RbGe [I41/acd], at 300 K by ML-r2SCAN meta-GGA → four-phonon percentage of the total scattering rate of heat-carrying phonons 12.6
La2FeTlO6 [R-3], temp. 300 K by ML-r2SCAN+U → four-phonon percentage of the total scattering rate of heat-carrying phonons 18.8
Sr3AlRuO6 [C2/c], temp. 300 K by ML-r2SCAN+U → four-phonon percentage of the total scattering rate of heat-carrying phonons 5.12
cubic double perovskite Sr2InSbO6, temp. 300 K by ML-r2SCAN meta-GGA → four-phonon percentage of the total scattering rate of heat-carrying phonons 31.9
CsBiS2 [R-3m], temp. 300 K by ML-r2SCAN+rVV10 → four-phonon percentage of the total scattering rate of heat-carrying phonons 14.7
Aurivillius-phase PbBi2Ta2O9 [Cmc21], temp. 300 K by ML-r2SCAN meta-GGA → four-phonon percentage of the total scattering rate of heat-carrying phonons 17.7
Na8TiP4 [Fd-3m], temp. 300 K by ML-r2SCAN+rVV10 → four-phonon percentage of the total scattering rate of heat-carrying phonons 9.2
Ni3La2(CO3)5F2 [C2/m], at 300 K by ML-r2SCAN meta-GGA → four-phonon percentage of the total scattering rate of heat-carrying phonons 18.6
Ca4MnHf3O12 [Im-3m], temp. 300 K by ML-r2SCAN+U → four-phonon percentage of the total scattering rate of heat-carrying phonons 21.4
SrEr2S4 [I-42d], temp. 300 K by ML-r2SCAN+rVV10 → four-phonon percentage of the total scattering rate of heat-carrying phonons 6.6
Sr4Hf3IrO12 [P-1], temp. 300 K by ML-r2SCAN meta-GGA → four-phonon percentage of the total scattering rate of heat-carrying phonons 9.5
MgNiGa4O8 [Imm2], at 300 K by ML-r2SCAN meta-GGA → four-phonon percentage of the total scattering rate of heat-carrying phonons 3.02
MnAl31O48 [P1], at 300 K by ML-r2SCAN meta-GGA → four-phonon percentage of the total scattering rate of heat-carrying phonons 2.24
Ni3Sb8SnS16 [P-42m], temp. 300 K by ML-r2SCAN meta-GGA → four-phonon percentage of the total scattering rate of heat-carrying phonons 10.9
GeC [P3m1], at 300 K by ML-r2SCAN meta-GGA → four-phonon percentage of the total scattering rate of heat-carrying phonons 2.66
Na5Ag5Ir2O8 [Pmn21], temp. 300 K by ML-r2SCAN+U → four-phonon percentage of the total scattering rate of heat-carrying phonons 16.2
SrGa2Te2Se2 [Cccm], at 300 K by ML-r2SCAN+rVV10 → four-phonon percentage of the total scattering rate of heat-carrying phonons 9.4
Li4Ag3BiBO7 [I-4], at 300 K by ML-r2SCAN meta-GGA → four-phonon percentage of the total scattering rate of heat-carrying phonons 15.3
CsBi5S8 [C2/m], at 300 K by ML-r2SCAN meta-GGA → four-phonon percentage of the total scattering rate of heat-carrying phonons 14.8
Cd5RhO8 [R-3m], temp. 300 K by ML-r2SCAN+U → four-phonon percentage of the total scattering rate of heat-carrying phonons 11.5
RaYAgO3 [P21/m], temp. 300 K by ML-r2SCAN meta-GGA → four-phonon percentage of the total scattering rate of heat-carrying phonons 10.4
BaTm2MgO5 [Pnma], temp. 300 K by ML-r2SCAN meta-GGA → four-phonon percentage of the total scattering rate of heat-carrying phonons 5.26
Ca3Nb2O8 [C2/m], temp. 300 K by ML-r2SCAN meta-GGA → four-phonon percentage of the total scattering rate of heat-carrying phonons 6.9
Ba3Rh2WO9 [P63mc], temp. 300 K by ML-r2SCAN+U → four-phonon percentage of the total scattering rate of heat-carrying phonons 6.8